Estimated by a model fitted to DFT

Crystal	Space group	Case	Method	Remark	Result
ordered Hf0.5Zr0.5O2	No. 7	B(Hf)-Te(O) pair, ordered alloy phase	surrogate hybrid DFT (HSE06)	shallow levels aren't counted	transition level (+1/+3) above Ev 1.89 eV
HfSiO4	I41/amd	B on Si's site next to Ta on Si's site	ML-predicted hybrid DFT (HSE06)	shallow levels aren't counted	donor level (0/+1) above Ev 0.93 eV
theta-Al2O3	C2/m	vacancy of Al next to interstitial Li	estimated hybrid DFT (HSE06)	-	E_bind (energy cost of separating the pair) for (V(Al)-Li(i))⁻¹ from V(Al)⁻² + Li(i)⁺¹ 2.66 eV
C	Fd-3m	P on C's site next to interstitial Mn	ML-hybrid DFT (HSE06)	-	E_bind (energy cost of separating the pair) for (P(C)-Mn(i))⁺² from P(C)⁺¹ + Mn(i)⁺¹ -0.82 eV
monoclinic Ga2O3	-	K(Ga)-V(Ga) pair	surrogate hybrid DFT (HSE06)	shallow levels aren't counted	transition level (-4/-3) above Ev 2.9 eV
rutile TiO2	No. 136	Ni(Ti)-V(O) pair	estimated hybrid DFT (HSE06)	-	E_bind (energy cost of separating the pair) for Fermi energy at mid-gap 0.56 eV
monoclinic HfO2	-	Al(Hf)-Cu(i) pair	estimated hybrid DFT (HSE06)	shallow levels aren't counted	donor level (0/+1) above Ev 2.87 eV
Ga1 In1 O4 Zn1	No. 10	P(Ga)-Sn(In) pair, ordered alloy phase	ML-predicted hybrid DFT (HSE06)	-	E_bind (energy cost of separating the pair) for (P(Ga)-Sn(In))⁺¹ from P(Ga)⁰ + Sn(In)⁺¹ 0.01 eV